a-Al₀.₇₂Ge₀.₂₈O₁.₆₄ by ML-r²SCAN (remark: a learned potential made the glass) => εs 8.9